These calculated values have been blurred a little, so none is exact.

Modelling La on Hf's site next to a vacancy of O in monoclinic HfO2 (P21/c) with approximate hybrid DFT (HSE06), one finds that the pair binding energy (positive if bound) for La_Hf⁻¹ + Vac_O⁰ → (La_Hf-Vac_O)⁻¹ is 0.6 eV.
In the case of the Al_Ga-Zn_Ga complex in IGZO (P2/m, ordered alloy), the pair binding energy (positive if bound) for Al_Ga⁰ + Zn_Ga⁰ → (Al_Ga-Zn_Ga)⁰ from approximate hybrid DFT (HSE06) is about -0.18 eV.
The approximate PBE0 result for the pair binding energy (positive if bound) for C_N⁰ + O_N⁺¹ → (C_N-O_N)⁺¹ of C on N's site next to O on N's site in β-Si3N4 (P63/m) is about 0.23 eV.
The pair binding energy (positive if bound) for La_Hf⁻¹ + Sr_Hf⁰ → (La_Hf-Sr_Hf)⁻¹ obtained with approximate PBE0 for the La_Hf-Sr_Hf complex in polar orthorhombic hafnium oxide (Pca21) is about -0.29 eV.
Based on approximate DFT (r2SCAN), the pair binding energy (positive if bound) for Vac_O⁺² + Vac_Sc⁰ → (Vac_O-Vac_Sc)⁺² for a vacancy of O next to a vacancy of Sc in cubic Sc2O3 (Ia-3) (remark: the host may rearrange around v_O–v_Sc(+2)) is estimated at about 1.66 eV.
Evaluating the pair binding energy (positive if bound) for B_Si⁻¹ + P_Si⁺¹ → (B_Si-P_Si)⁰ for the B_Si-P_Si complex in beta-silicon nitride (P63/m) with approximate hybrid DFT (HSE06) gives about 0.9 eV.
For the pair binding energy (positive if bound) for S_O⁺⁴ + Cu_i⁺² → (S_O-Cu_i)⁺⁶ for the S_O-Cu_i complex in monoclinic hafnium oxide (P21/c) (remark: S_O–Cu_i(+6) may not be converged; a level of S_O–Cu_i may be missing), the approximate PBE0 value is about -1.32 eV.
Entry for the F_O-Ga_Zr complex in m-zirconia: approximate DFT (r2SCAN) pair binding energy (positive if bound) for F_O⁺¹ + Ga_Zr⁻¹ → (F_O-Ga_Zr)⁰ = 0.42 eV.
For the Hf_La-N_O complex in hexagonal lanthanum oxide, approximate hybrid DFT (HSE06) gives the pair binding energy (positive if bound) for Hf_La⁺¹ + N_O⁻¹ → (Hf_La-N_O)⁰ as about 0.71 eV.
The pair binding energy (positive if bound) for In_Ga⁰ + N_O⁺⁴ + h⁺ → (In_Ga-N_O)⁺⁵ obtained with approximate hybrid DFT (HSE06) for the In_Ga-N_O complex in beta-gallium oxide (remark: In_Ga–N_O(+5) can rearrange into a lower defect; the host may rearrange around In_Ga–N_O(+5); In_Ga–N_O(+5) may not be converged) is about -1.34 eV.
